TaNi2Ga/Ga2AsSb (001) by ML-r2SCAN -> energy per unit interface area 0.85 J/m²
YRh/Ge (001) by ML-r2SCAN -> energy per unit interface area -0.16 J/m²
YS/GaN (10-10) by ML-r2SCAN -> energy per unit interface area 0.37 J/m²
Ti3Pd5/Ge (001) by ML-r2SCAN -> energy per unit interface area 0.26 J/m²